Formula  Method  Remark  Estimated gap with tail states [eV]
glassy Si0.45La0.34Al0.21O1.03N0.46  ML-r2SCAN  a learned potential made the glass  3.18